Properties predicted by machine learning for known or invented materials (not simulated directly):

When a β-Lu2Si2O7(110)/cubic PbTiO3(100) junction is calculated with ML-r²SCAN+rVV10 with HSE06 band edges, the valence band lineup (Lu2Si2O7 measured from PbTiO3) is -1.40 eV.
We ran ML-r²SCAN+rVV10 with HSE06 band edges on a cubic K2PdCl6(100)/orthorhombic BaZnOS(011) junction and found that its valence band lineup (K2PdCl6 measured from BaZnOS) is -1.64 eV.
When an orthorhombic Si2N2O(100)/hexagonal InGaO3(0001) junction is calculated with ML-r²SCAN+rVV10 with HSE06 band edges, the valence band lineup (Si2N2O measured from InGaO3) is 1.10 eV.
When I222 Ag2BaSnS4(001) on P-3m1 CaCd2Sb2(10-11) is calculated with ML-r²SCAN+rVV10 with HSE06 band edges, the valence band lineup (Ag2BaSnS4 measured from CaCd2Sb2) is -0.93 eV.
When a cubic C(100)/hexagonal InN(10-10) junction is calculated with ML-r²SCAN+rVV10 with HSE06 band edges, the valence band lineup (C measured from InN) is 0.15 eV.
We ran ML-r²SCAN+rVV10 with HSE06 band edges on a hexagonal Sc2O2S(0001)/cubic Si(111) junction, lattice match 2 and found that its valence band lineup (Sc2O2S measured from Si) is -1.95 eV.
We ran ML-r²SCAN+rVV10 with HSE06 band edges on a rhombohedral LaAlO3(0001)/hexagonal Sr3GaN3(0001) junction and found that its valence band lineup (LaAlO3 measured from Sr3GaN3) is -2.54 eV.
We ran ML-r²SCAN+rVV10 with HSE06 band edges on Pm-3m SrTiO3(110) on R-3m NaYS2(0001) and found that its valence band lineup (SrTiO3 measured from NaYS2) is -2.14 eV.
We ran ML-r²SCAN+rVV10 with HSE06 band edges on a trigonal Te(10-10)/rhombohedral CuRhO2(01-12) junction and found that its valence band lineup (Te measured from CuRhO2) is 0.85 eV.
When a hexagonal BN(0001)/cubic InAs(111)A junction is calculated with ML-r²SCAN+rVV10 with HSE06 band edges, the valence band lineup (BN measured from InAs) is -2.43 eV.
When Fd-3m Ca2Ta2O7(100) on P3221 SiO2(01-11) is calculated with ML-r²SCAN+rVV10 with HSE06 band edges, the valence band lineup (Ca2Ta2O7 measured from SiO2) is 2.98 eV.
When P63/m LaBr3(11-20) on P63mc CdS(11-20) is calculated with ML-r²SCAN+rVV10 with HSE06 band edges, the valence band lineup (LaBr3 measured from CdS) is -1.08 eV.
When Fm-3m BaO(100) on R-3m LaCuO2(11-20) is calculated with ML-r²SCAN+rVV10 with HSE06 band edges, the valence band lineup (BaO measured from LaCuO2) is -0.09 eV.
When a rock-salt LiF(100)/orthorhombic InGaN2(110) [wurtzite (10-10)] junction is calculated with ML-r²SCAN+rVV10 with HSE06 band edges, the valence band lineup (LiF measured from InGaN2) is -4.40 eV.
When an orthorhombic BaTiO3(100)/brownmillerite Ba2In2O5(100) junction is calculated with ML-r²SCAN+rVV10 with HSE06 band edges, the valence band lineup (BaTiO3 measured from Ba2In2O5) is -1.80 eV.
When a rhombohedral InF3(01-12)/orthorhombic LaScO3(100) junction is calculated with ML-r²SCAN+rVV10 with HSE06 band edges, the valence band lineup (InF3 measured from LaScO3) is -3.19 eV.
We ran ML-r²SCAN+rVV10 with HSE06 band edges on a monoclinic ZnV2O6(10-1)/hexagonal LiO(11-20) junction and found that its valence band lineup (ZnV2O6 measured from LiO) is -0.95 eV.
When a trigonal SiO2(10-10)/chalcopyrite AgAlTe2(101) junction is calculated with ML-r²SCAN+rVV10 with HSE06 band edges, the valence band lineup (SiO2 measured from AgAlTe2) is -3.98 eV.
We ran ML-r²SCAN+rVV10 with HSE06 band edges on Fm-3m CaS(100) on F-43m ZnS(110) and found that its valence band lineup (CaS measured from ZnS) is 0.08 eV.
When a tetragonal CdSnAs2(110)/cubic SnTe(110) junction is calculated with ML-r²SCAN+rVV10 with HSE06 band edges, the valence band lineup (CdSnAs2 measured from SnTe) is -0.66 eV.
We ran ML-r²SCAN+rVV10 with HSE06 band edges on a β-ZrMo2O8(20-1)/tetragonal CuAlS2(101) junction and found that its valence band lineup (ZrMo2O8 measured from CuAlS2) is -3.12 eV.
We ran ML-r²SCAN+rVV10 with HSE06 band edges on a tetragonal SrMoO4(112)/cubic C(100) junction and found that its valence band lineup (SrMoO4 measured from C) is -2.94 eV.
We ran ML-r²SCAN+rVV10 with HSE06 band edges on an orthorhombic LaInO3(001)/orthorhombic BaSi2O5(100) junction and found that its valence band lineup (LaInO3 measured from BaSi2O5) is 1.45 eV.
When I-43d Bi4Si3O12(110) on Fm-3m LiF(100) is calculated with ML-r²SCAN+rVV10 with HSE06 band edges, the valence band lineup (Bi4Si3O12 measured from LiF) is 2.46 eV.